Rough figures, taken from calculations and perturbed at random

Compound  Case  Theory  Remark  E(+1/0) − E_VBM [eV]
α-Al2O3  substitutional N on the O site next to a vacant Al site  approximate HSE06  N_O–v_Al(+1) can rearrange into a lower defect; N_O–v_Al can rearrange into a lower defect  2.06